Machine-learning estimates, not calculations

Q: What does estimated r2SCAN+rVV10 give for the cubic RuSi(100)/tetragonal Sr₄P₂O(001) interface?
A: The work of separation is 2.07 J/m².